- GdSi2 on 3C-SiC(100): ML-DFT (r2SCAN) interfacial energy 1.55 J m⁻²
- Ba3SmF9 (Pnma), K on Ba's site, in the growth that favours it most: ML-r²SCAN with HSE06 band edges (remark: further charges may be stable) formation energy (EF = Eg/2) -1.96 eV
- V2AlC(0001) on top of MoSe2(0001): ML-r²SCAN+rVV10 with HSE06 band edges (remark: this method failed a lab check) n-type SBH 0.59 eV
- Ti2HfB6 (11-26) (P6/mmm, no. 191): ML-DFT (r2SCAN) work function Φ 4.19 eV
- a-Si0.71Ta0.23Al0.06O1.246N0.56: an ML model of a learned potential volumetric mass density 3.88 g/cc
- BaHf0.75Ti0.25O3/BaSnO3 on CaZr0.75Ti0.25O3(001): an ML model of a dielectric-dependent hybrid with spin–orbit coupling (remark: this method failed a lab check) valence band offset (BaHf0.75Ti0.25O3 relative to BaSnO3) 0.40 eV
- SrBiO2Cl (I4mm): ML-r²SCAN+rVV10 predicted bandgap 2.71 eV
- Co2B2RuC2O12 (P21/c, no. 14): ML-r²SCAN+U+rVV10 predicted bandgap 0.80 eV
- PrPdSi (P21/c), (10-1) surface: ML-BEEF-vdW, on RPBE's structures E_ads(H) from BEEF-vdW -0.39 eV
- Ti (P63/mmc, no. 194), dilute-limit Ni incorporation: ML-DFT (r2SCAN) impurity solution energy relative to its pure element 0.26 eV
- Pd4Ni5Nb3Se27 (P4mm, no. 99): ML-r²SCAN+rVV10 predicted bandgap 0.00 eV
- KSnF3 (Pnma): ML-DFT (r2SCAN) high-frequency dielectric constant ε∞ (r2SCAN) 2.64
- Ga3ZnTh2 (130) (Fmmm, no. 69): ML-DFT (r2SCAN) E_surf 1.38 J m⁻²
- crystalline Tl3Fe gate on amorphous ZrO2: ML-DFT (r2SCAN) (remark: a learned potential made the glass; this method failed a lab check) effective work function of the metal on the dielectric 3.96 eV
- CuY7S5 (P42/mmc, no. 131): ML-hybrid DFT (HSE06) predicted bandgap 0.00 eV
- AgBS2 (I-42d, no. 122), point defect Be_{B}: an ML model of the study of a defect (r²SCAN+rVV10, against HSE06's band edges) (remark: further charges may be stable) defect formation energy (DFE) with EF at the center of the band gap, under defect-favoring growth conditions -0.38 eV
- CaN2H6Cl2 (C2/m, no. 12): ML-r²SCAN+rVV10 enthalpy of formation -1.05 eV/atom
- Mn (P4132, no. 213), dilute-limit Si incorporation: ML-DFT (r2SCAN) impurity solution energy relative to its pure element -0.84 eV
- K2Cs2Se (R-3m, no. 166): ML-DFT (r2SCAN) predicted bandgap 0.00 eV
- Ca3AsP (P21/c, no. 14): ML-r²SCAN+rVV10 shear modulus G 27.9 GPa
- K5Rb5Se4I2 (I4/mcm): ML-r²SCAN+rVV10 conduction-band effective mass 0.33 m0
- a-Si58N33O9 (ρ = 2.975 g/cm³): ML-r²SCAN+rVV10 (remark: a learned potential made the glass) ΔE_form -0.81 eV/atom
- a-As9Te56Se28S7: ML-r²SCAN+D3 (remark: a learned potential made the glass) energy of formation per atom 0.08 eV/atom
- Pt3Ir3MoZr (C2/m, no. 12): ML-DFT (r2SCAN) enthalpy of formation -0.58 eV/atom
- SeO2 (100) (Fd-3m, no. 227), from the bulk band edges: ML-hybrid DFT (HSE06) IP 8.33 eV
- HgMg4Te5 (C2/m, no. 12): ML-r²SCAN+rVV10 shear modulus G 23.9 GPa
- MnSc2TeO8 (Cmmm, no. 65): ML-DFT (r2SCAN) enthalpy of formation -2.45 eV/atom
- Cu2Ni3W (001) (Pmmn, no. 59): ML-DFT (r2SCAN) E_surf 2.10 J m⁻²
- Ge3Br2ClF3 (100) (P2, no. 3): ML-r²SCAN+D4 E_surf 0.12 J m⁻²
- a-Hf0.41Zr0.33Al0.2Y0.06O0.748N0.748: ML-r²SCAN+rVV10 (remark: a learned potential made the glass) volumetric mass density 7.10 g/cc
- film of NdGa2(0001) on OsSb2(010): ML-r²SCAN+rVV10 (remark: this method failed a lab check) work per unit area to separate the interface into two free surfaces 2.38 J m⁻²
- crystalline Hf3Pd gate on amorphous HfO2: ML-DFT (r2SCAN) (remark: a learned potential made the glass; this method failed a lab check) effective work function of the metal on the dielectric 3.54 eV